ML-DFT (r2SCAN) predicts that LiAuAs<sub>4</sub> (No. 65) has an imaginary part of the interband dielectric function at 0.75 eV of 22.5.
ML-r²SCAN+rVV10 predicts that GaSn<sub>4</sub>Se<sub>6</sub> (No. 9) has a cohesive energy of 3.42 eV/atom.